Formula, Theory, Remark, n-SBH [eV]
Pt(100) [Fm3̄m]/Ga₂AsP(100) [P4̄m2] [zincblende (110)], ML-r²SCAN+rVV10 with HSE06 band edges, this method failed a lab check, 1.00
I4/mmm NbGa3(001) on Fm-3m Li2S(110), ML-r²SCAN+rVV10 with HSE06 band edges, this method failed a lab check, 1.45
P6/mmm HfB2(10-11) on R3c BiFeO3(11-20), ML-r²SCAN+rVV10 with HSE06 band edges, this method failed a lab check, 1.15
Hf₂Si(001) [I4/mcm]/GeSn(100) [Fm3̄m], ML-r²SCAN+rVV10 with HSE06 band edges, this method failed a lab check, 0.35
Ta₂GaC(0001) [P6₃/mmc]/Ba₂PdF₆(100) [Cmce], ML-r²SCAN+rVV10 with HSE06 band edges, this method failed a lab check, 1.34
Ni₃P(100) [I4̄]/GdVO₄(110) [I4₁/amd], ML-r²SCAN+rVV10 with HSE06 band edges, this method failed a lab check; 4f levels left out, 0.55
Nb₃Au(100) [Pm3̄n]/MgAl₂C₂(101̄1) [P3̄m1], ML-r²SCAN+rVV10 with HSE06 band edges, this method failed a lab check, 1.35
"Fm-3m NbN(100) on P63mc AlN(11-20), fit 4", ML-r²SCAN+rVV10 with HSE06 band edges, this method failed a lab check, 2.64
PtAl(110) [P2₁3]/CuBSe₂(110) [I4̄2d], ML-r²SCAN+rVV10 with HSE06 band edges, this method failed a lab check, 1.62
Ni₃Sn₄(100) [C2/m]/InGaSb₂(001) [P4̄m2] [zincblende (100)], ML-r²SCAN+rVV10 with HSE06 band edges, this method failed a lab check, 0.11
P63/mmc CuS(0001) on Pm-3m CsCl(110), ML-r²SCAN+rVV10 with HSE06 band edges, this method failed a lab check, 2.78
ScRh₃(100) [Pm3̄m]/ZnS(110) [F4̄3m], ML-r²SCAN+rVV10 with HSE06 band edges, this method failed a lab check, 1.21